# Neural-network predictions (not calculations)

[ML-r2SCAN meta-GGA] Sr3Sn2GeO9 (space group #87): estimated E_g = 2.07 eV
[ML-r²SCAN+rVV10] Nb24Al2CuSn6Te6 (space group #225): estimated E_g = 0.00 eV
[ML-r²SCAN+rVV10] C6H13HgNO2Se (space group #4): estimated E_g = 3.49 eV
[ML-r²SCAN+U] K4AlBS6 (space group #5): estimated E_g = 2.61 eV
[ML-r2SCAN meta-GGA] BaInAlTe4 (space group #23): estimated E_g = 1.39 eV
[ML-r²SCAN+rVV10] Lu2GeBr2 (space group #166): estimated E_g = 0.30 eV
[ML-r2SCAN meta-GGA] Ca6Pt4Ge3 (space group #140): estimated E_g = 0.00 eV
[ML-r2SCAN meta-GGA] Hf6TaPb (space group #38): estimated E_g = 0.00 eV